{"formula": "Sr2ScCl7", "sg": "P21", "xc": "ML-r2SCAN+rVV10 shifted to the HSE06 gap", "maximum theoretical PV efficiency for a 0.5-micrometer-thick absorber (direct absorption only) [%]": 0.0}
{"formula": "Bi₂BaAs₂", "sg": "I4₁md", "xc": "ML-r2SCAN+rVV10", "maximum ρλ over the transport axes [×10⁻¹⁶ Ω m²]": 68}
{"formula": "Dy₂S₃ (dysprosium(III) sulfide)", "sg": "Fdd2", "xc": "ML-r²SCAN", "remark": "4f levels left out", "predicted derivative of the smallest direct gap with respect to ln V [eV]": 3.21}
{"formula": "Y(HCO₂)₃ (yttrium formate)", "sg": "R3̄c", "xc": "ML-r2SCAN with spin–orbit coupling", "conduction band spin splitting parameter αc [eV Å]": 0.0000}